Machine-learning estimates, not calculations

According to ML-r2SCAN+rVV10, a fcc Cu(111)/cubic RuAl(110) junction has a separation work of 3.7 J m-2.

According to ML-r2SCAN+rVV10, Fd-3m LiZn(100) on P63/mmc GaS(0001) (remark: this method failed a lab check: work of separation) has a separation work of 0.53 J m-2.

At the ML-r2SCAN+rVV10 level, a rock-salt NbN(100)/cubic Cu₃Au(110) junction shows a separation work of 1.99 J m-2.

According to ML-r2SCAN+rVV10, Ni(001) on Nb2C(01−12) (anti-CdI2 structure) (remark: this method has passed no lab check, and failed one on pairs that react) has an ideal work of separation (W_sep) of 4.03 J m-2.

At the ML-r2SCAN+rVV10 level, a hexagonal ZrNi₃(101̄0)/tetragonal Sr₂Nb₅O₉(001) junction shows a separation work of 2.19 J m-2.

According to ML-r2SCAN+rVV10, a cubic GaN(100)/SiC(100) [F4̄3m] junction has a separation work of 8.75 J m-2.

At the ML-r2SCAN+rVV10 level, a cubic CoAl(100)/tetragonal TaMoN(001) junction shows a separation work of 3.65 J m-2.

According to ML-r2SCAN+rVV10, a rutile-type IrO₂(100)/cubic ZnAl₂O₄(110) junction (remark: this method failed a lab check: work of separation) has a separation work of 2.48 J m-2.

According to ML-r2SCAN+rVV10, P-3m1 Ag2F(10-10) on Pnma GeS(001) (remark: this method failed a lab check: work of separation) has a separation work of 0.7 J m-2.

At the ML-r2SCAN+rVV10 level, a cubic YSb(100)/orthorhombic InI(001) junction (remark: this method failed a lab check: work of separation) shows a separation work of 0.43 J m-2.

According to ML-r2SCAN+rVV10, P212121 BaSiO3(001) on R-3c GaF3(11-20) has a separation work of 0.89 J m-2.

According to ML-r2SCAN+rVV10, R-3c Al2O3(01-12) on P63/mmc Na3Sb(10-10) has a separation work of 0.71 J m-2.

According to ML-r2SCAN+rVV10, an Al(001) coating on LaOCl(001) (remark: this method failed a lab check: a work of adhesion's change between two substrates) has an ideal work of separation (W_sep) of 0.29 J m-2.

According to ML-r2SCAN+rVV10, a cubic Cs₂SnCl₆(110)/eulytine-type Bi₄Ge₃O₁₂(110) junction has a separation work of 0.33 J m-2.

According to ML-r2SCAN+rVV10, a cubic spinel ZnAl₂S₄(100)/cubic Rb₂O(110) junction has a separation work of 1.17 J m-2.

According to ML-r2SCAN+rVV10, a tetragonal Cu₂ZnSiTe₄(110)/Nowotny–Juza LiZnP(110) junction has a separation work of 0.83 J m-2.

At the ML-r2SCAN+rVV10 level, an orthorhombic ScSi(001)/γ-Ca₂GeO₄(010) junction (remark: this method failed a lab check: work of separation) shows a separation work of 1.44 J m-2.

At the ML-r2SCAN+rVV10 level, a cubic TaN(100)/cubic YPo(100) junction shows a separation work of 1.39 J m-2.

At the ML-r2SCAN+rVV10 level, C2/m Ni3Sn4(100) on P41212 MgAs4(101) (remark: this method failed a lab check: work of separation) shows a separation work of 1.42 J m-2.

At the ML-r2SCAN+rVV10 level, a cubic Nb₃Pt(110)/tetragonal AlInAs₂(112) [zincblende (110)] junction (remark: this method failed a lab check: work of separation) shows a separation work of 2.81 J m-2.

According to ML-r2SCAN+rVV10, a TiO₂(100) [P4₂/mnm]/trigonal BaMg₂As₂(101̄1) junction has a separation work of 0.68 J m-2.

At the ML-r2SCAN+rVV10 level, Pnma YF3(010) on I41/amd HfSiO4(101) shows a separation work of 0.95 J m-2.

According to ML-r2SCAN+rVV10, P4/mmm CoPt(101) on Fm-3m BaS(100) (remark: this method failed a lab check: work of separation) has a separation work of 1.04 J m-2.

At the ML-r2SCAN+rVV10 level, an orthorhombic Cr₃C₂(101)/zircon-type TaBO₄(110) junction (remark: this method failed a lab check: work of separation) shows a separation work of 1.79 J m-2.

At the ML-r2SCAN+rVV10 level, a tetragonal FePt(001)/anti-ThCr2Si2-type Gd₂BiO₂(001) junction shows a separation work of 3.59 J m-2.

At the ML-r2SCAN+rVV10 level, an A15 W(111)/rhombohedral KNdS₂(0001) junction (remark: this method failed a lab check: work of separation) shows a separation work of 0.64 J m-2.

According to ML-r2SCAN+rVV10, P63/mmc Sr(0001) on P63/mmc Ti3Al(0001) has a separation work of 1.89 J m-2.

According to ML-r2SCAN+rVV10, a body-centered cubic Li(110)/cubic Ta₃Al₂C(110) junction has a separation work of 2.34 J m-2.

At the ML-r2SCAN+rVV10 level, an orthorhombic BiNbO₄(010)/cubic GaP(110) junction shows a separation work of 0.43 J m-2.

According to ML-r2SCAN+rVV10, I4/mmm TiGa3(101) on Fm-3m Pb(110) has a separation work of 1.6 J m-2.

At the ML-r2SCAN+rVV10 level, a tetragonal TaRu(101)/hexagonal MoTe₂(0001) junction (remark: this method failed a lab check: work of separation) shows a separation work of 1.28 J m-2.

At the ML-r2SCAN+rVV10 level, a cubic TmMg(110)/trigonal Hf₂N₂S(011̄1) junction (remark: this method failed a lab check: work of separation) shows a separation work of 2.03 J m-2.